# Learned estimates of DFT results for materials that may not exist (not simulated directly)

Calculations on Hg2GaCl5 in P2/c with ML-HSE06 yield an estimated energy gap of 3.72 eV.
With ML-HSE06, we obtain for BaPbCl6 in C2/m an estimated energy gap of 2.31 eV.
With ML-HSE06, we obtain for Sr3Eu3V4Se16 in P2_12_12_1 an estimated energy gap of 0.35 eV.
Calculations on MgGe2S2 in P-3m1 with ML-HSE06 yield an estimated energy gap of 0.50 eV.
With ML-HSE06, we obtain for NaLi2Bi2SbTe3Se3 in C2/m an estimated energy gap of 1.30 eV.
With ML-HSE06, we obtain for Pr3Au3Bi4 in I-43d (remark: 4f levels left out) an estimated energy gap of 0.70 eV.
Calculations on Cs(HNO3)3(NO3) in P63 with ML-HSE06 yield an estimated energy gap of 5.38 eV.
With ML-HSE06, we obtain for Fe2Ni13Te in P4/mmm an estimated energy gap of 0.00 eV.
With ML-HSE06, we obtain for Yb2GaPO6 in I4/m an estimated energy gap of 0.76 eV.
Calculations on KIO3 in Pmn21 with ML-DD-r2SCANH with spin-orbit coupling yield an estimated energy gap of 5.44 eV.
Calculations on Al2TeSe in R3m with ML-DD-r2SCANH with spin-orbit coupling yield an estimated energy gap of 1.76 eV.
Calculations on Dy3NiInS7 in P6_3 with ML-HSE06 (remark: 4f levels left out) yield an estimated energy gap of 2.76 eV.
With ML-HSE06, we obtain for Na2CdTiO4 in Pmn2_1 an estimated energy gap of 4.32 eV.
With ML-HSE06, we obtain for dittmarite-type KMnPO4·H2O an estimated energy gap of 4.96 eV.
Calculations on Li3BaHoO4 in C2/m with ML-GW (G0W0@r2SCAN) (remark: 4f levels left out) yield an estimated energy gap of 5.78 eV.
With ML-HSE06, we obtain for Rb2La2ZrSe2S6 in C2/m an estimated energy gap of 2.29 eV.
With ML-HSE06, we obtain for ZrTi2Se4S2 in C2/m an estimated energy gap of 0.21 eV.
Calculations on Mn3W2O8 in C2/c with ML-HSE06 yield an estimated energy gap of 1.80 eV.
Calculations on sodium metazirconate in P2_1 with ML-HSE06 yield an estimated energy gap of 5.70 eV.
With ML-HSE06, we obtain for NiGe13As17P in Pm an estimated energy gap of 0.23 eV.
Calculations on Er3SnCl3O3F4 in P-1 with ML-HSE06 (remark: 4f levels left out) yield an estimated energy gap of 5.12 eV.
Calculations on Sn2Ge4Te10Se in R-3m with ML-HSE06 yield an estimated energy gap of 0.00 eV.
With ML-HSE06, we obtain for Ba13Cu2Si16O3 in C2/m an estimated energy gap of 0.41 eV.
Calculations on Sc3AsSe2 in C2/m with ML-HSE06 yield an estimated energy gap of 0.00 eV.